According to ML-r2SCAN+rVV10 with HSE06 band edges, a S-on-Se substitution (S_Se) in monoclinic AlAsSe₃ (C2/m, no. 12) (in the growth that favours it most) (remark: further charges may be stable) has a midgap formation energy of 0.00 eV.
According to an ML model of the study of a defect (r2SCAN, against HSE06's band edges), H in an interstitial position (Hᵢ) in monoclinic ScGa₇N₈ (Cm, no. 8) (remark: further charges may be stable) has a defect formation enthalpy at mid-gap EF under the growth conditions most favourable to the defect of 1.11 eV.
At the ML-r2SCAN with HSE06 band edges level, Dy on Ag's site in kesterite-type Ag2ZnGeSe4 (in the growth that favours it most) (remark: further charges may be stable) shows a midgap formation energy of 1.83 eV.
At the ML-r2SCAN with HSE06 band edges level, C on P's site in Cd2SnSiP4 (I-4) (in the growth that favours it most) (remark: further charges may be stable) shows a midgap formation energy of 2.36 eV.
According to ML-r2SCAN with HSE06 band edges, an Al-on-Sn substitution (Al_Sn) in ordered inverse spinel Zn₂SnO₄ (P4₁22, no. 91) (in the growth that favours it most) (remark: further charges may be stable) has a midgap formation energy of 1.20 eV.
At the ML-r2SCAN with HSE06 band edges level, a Mg-on-Sc substitution (Mg_Sc) in orthorhombic SrCuScSe₂S (Cmcm, no. 63) (in the growth that favours it most) (remark: further charges may be stable) shows a midgap formation energy of 0.08 eV.
At the ML-r2SCAN+rVV10 with HSE06 band edges level, a Si-on-Ga substitution (Si_Ga) in chalcopyrite AgGaTe₂ (in the growth that favours it most) (remark: further charges may be stable) shows a midgap formation energy of 0.66 eV.
According to ML-r2SCAN+rVV10 with HSE06 band edges, Zn on Zr's site in Cu2ZnZrTe4 (I-42m) (in the growth that favours it most) (remark: further charges may be stable) has a midgap formation energy of 0.72 eV.
According to an ML model of the study of a defect (r2SCAN, against HSE06's band edges), a P-on-Si substitution (P_Si) in pure-silica zeolite A (SiO₂) (remark: further charges may be stable) has a defect formation enthalpy at mid-gap EF under the growth conditions most favourable to the defect of 0.70 eV.
At the ML model of the study of a defect (r2SCAN, against HSE06's band edges, with one trapped carrier's self-interaction removed) level, B in an interstitial position (Bᵢ) in tetragonal MgAlS₄ (I4₁/a, no. 88) (remark: further charges may be stable) shows a defect formation enthalpy at mid-gap EF under the growth conditions most favourable to the defect of 2.24 eV.
According to ML-r2SCAN with HSE06 band edges, V on Sb's site in Ti3Cu3Sb4 (I-43d) (in the growth that favours it most) (remark: further charges may be stable) has a midgap formation energy of 2.06 eV.
At the ML-r2SCAN with HSE06 band edges level, a F-on-O substitution (F_O) in monoclinic Sr₃W₂O₉ (C2/c, no. 15) (in the growth that favours it most) (remark: further charges may be stable) shows a midgap formation energy of -0.70 eV.
At the ML-r2SCAN with HSE06 band edges level, a Cl-on-O substitution (Cl_O) in orthorhombic Lu₂WO₆ (P2₁2₁2₁, no. 19) (in the growth that favours it most) (remark: further charges may be stable) shows a midgap formation energy of 0.47 eV.
According to ML-r2SCAN with HSE06 band edges, a Ti-on-Mg antisite (Ti_Mg) in rhombohedral MgTiN₂ (R3̄m, no. 166) (in the growth that favours it most) (remark: further charges may be stable) has a midgap formation energy of -1.46 eV.
At the ML model of the study of a defect (r2SCAN, against HSE06's band edges) level, Sb on Ga's site in InGa3P4 (P-43m) (remark: further charges may be stable) shows a defect formation enthalpy at mid-gap EF under the growth conditions most favourable to the defect of 1.75 eV.
According to ML-r2SCAN+rVV10 with HSE06 band edges, Cd on Se's site in Cd4ZnSe5 (I-4) (in the growth that favours it most) (remark: further charges may be stable) has a midgap formation energy of 1.40 eV.
At the ML-r2SCAN with HSE06 band edges level, a Co-on-Nb substitution (Co_Nb) in monoclinic GaNbO₄ (C2/m, no. 12) (in the growth that favours it most) (remark: further charges may be stable) shows a midgap formation energy of 2.14 eV.
At the ML-r2SCAN+rVV10 with HSE06 band edges level, a Mg-on-Au substitution (Mg_Au) in monoclinic InAs₁₂AuSe₁₁S₉ (P2₁/m, no. 11) (in the growth that favours it most) (remark: further charges may be stable) shows a midgap formation energy of 0.70 eV.
At the ML-r2SCAN with HSE06 band edges level, a B-on-P substitution (B_P) in cubic Ag₃Sn₂Si₃P₆ (I4̄3m, no. 217) (in the growth that favours it most) (remark: further charges may be stable) shows a midgap formation energy of 1.58 eV.
At the ML-r2SCAN+rVV10 with HSE06 band edges level, a F-on-Se substitution (F_Se) in triclinic Bi₈Se₃S₉ (P1̄, no. 2) (in the growth that favours it most) (remark: further charges may be stable) shows a midgap formation energy of 0.15 eV.
At the ML-r2SCAN with HSE06 band edges level, Cl on O's site in Lu2ZrO5 (Cmcm) (in the growth that favours it most) (remark: further charges may be stable) shows a midgap formation energy of -0.09 eV.
At the ML-r2SCAN with HSE06 band edges level, a Mg-on-Y substitution (Mg_Y) in orthorhombic YSi₃N₅ (P2₁2₁2₁, no. 19) (in the growth that favours it most) (remark: further charges may be stable) shows a midgap formation energy of 1.53 eV.
At the ML-r2SCAN with HSE06 band edges level, an Au-on-O antisite (Au_O) in orthorhombic SrLaAuO₃ (Cmcm, no. 63) (in the growth that favours it most) (remark: further charges may be stable) shows a midgap formation energy of 3.23 eV.
According to ML-r2SCAN+rVV10 with HSE06 band edges, a F-on-Te substitution (F_Te) in monoclinic Ca₃TeSe₂ (Cc, no. 9) (in the growth that favours it most) (remark: further charges may be stable) has a midgap formation energy of 0.89 eV.